Tb4TeSe3 (P63/mmc) by ML-r2SCAN+rVV10 => shear modulus 39.5 GPa
As2Pd2Rb(1 0 1) surface (C2/m, #12) by ML-r²SCAN => work function 3.69 eV
In0.1875Ga0.8125As0.75Sb0.25/SiGe (71.875% Ge) heterojunction, (001) orientation, at the in-plane lattice constant of Si0.25Ge0.75 by ML-HSE06 + spin-orbit coupling (remark: this method failed a lab check) => hole barrier from the first layer into the second 0.16 eV
MgIr2 on an InAlP2(001) substrate by ML-r²SCAN => interface energy 0.33 J/m²